Machine-learning estimates, not calculations

Formula & Functional & Remark & Work of separation [J/m²] \\
\hline
Cmmm Nb5B6(010) on P42/mnm NiF2(110) & estimated r²SCAN+rVV10 & this method failed a lab check: work of separation & 1.48 \\
NbN(100) (Fm-3m) on a MoGe$_2$(001) (Pnma) substrate & estimated r²SCAN+rVV10 & - & 2.37 \\
I4/mmm Dy2O2Te(103) on P-421m BaTe3(100) & estimated r²SCAN+rVV10 & - & 0.43 \\
P6/mmm TaB2(0001) on Fd-3m LaPt2(110) & estimated r²SCAN+rVV10 & - & 4.19 \\
Ti(10-10) (P6$_3$/mmc) on a CaSnO$_3$(01-12) (R-3) substrate & estimated r²SCAN+rVV10 & this method failed a lab check: work of separation & 3.47 \\
AuSn(0001) (P6$_3$/mmc) on a LuRh$_2$(100) (Fd-3m) substrate & estimated r²SCAN+rVV10 & - & 3.35 \\
Pnma SrSnO3(001) on Pn-3m Cu2O(110) & estimated r²SCAN+rVV10 & - & 1.51 \\
Ni$_3$N(0001) (P6$_3$22) on a Si(110) (Fd-3m) substrate & estimated r²SCAN+rVV10 & this method failed a lab check: work of separation & 4.02 \\